Rough figures, taken from calculations and perturbed at random.

We consider a complex of Y-site Al and Y-site Ca in cubic Y2O3 (Ia-3, no. 206), for which the approximate hybrid DFT (HSE06) binding energy Eb for neutral defects (positive if bound) is about 1.0 eV.
Here the change in n-type Schottky barrier height for In for Si in the film (site 11, with 7 Ti and 2 Si as neighbours) at a contact of amorphous Ti0.50Si0.50 on Si, sample 7 is given by approximate r2SCAN (VASP, relaxed, spin orbit: False) as about 0.1 eV.
If approximate hybrid DFT (HSE06) is used for a complex of La-site Si and La-site Sr in A-La2O3, the resulting binding energy Eb for neutral defects (positive if bound) is about 4.97 eV.
Entry for a complex of Zn-site Si and interstitial H in wurtzite ZnO: approximate hybrid DFT (HSE06) binding energy Eb for neutral defects (positive if bound) = -0.21 eV.
